A fitted model's guesses for known or invented materials (not calculations):

[ML-r2SCAN] Ho3Ga2 (space group P42/mnm), (210) surface plane: surface energy γ = 1.31 J m⁻²
[ML-r2SCAN] bcc tantalum, (321) surface plane: surface energy γ = 2.82 J m⁻²
[ML-r2SCAN] calcium metaniobate (space group P312), (0001) surface plane: surface energy γ = 0.83 J m⁻²
[ML-PBEsol] La2Dy3Ru2 (space group P-1), (111) surface plane: surface energy γ = 0.95 J m⁻²